formula  symmetry  functional  result
Ba2ZrSnO6  Fm-3m  ML-HSE06  optical dielectric constant 4.08
Sr₂Co₂Se₂O₁₁  P2₁/m, No. 11  ML-HSE06  optical dielectric constant 3.60
ScIn₄N₅  I4/m, No. 87  ML-r2SCAN  optical dielectric constant 8.6
AgGa₂AsS₂  I4̄m2, No. 119  ML-HSE06  optical dielectric constant 7.23
InVSbO6  C2/c  ML-HSE06  optical dielectric constant 4.62
AlPO₃  Pnma, No. 62  ML-r2SCAN  optical dielectric constant calculated with r2SCAN 3.70
BaZnSnWO₆  R3m, No. 160  ML-r2SCAN  optical dielectric constant 5.02
Ag₃ZrF₇  Cm, No. 8  ML-r2SCAN and HSE06  optical dielectric constant 2.72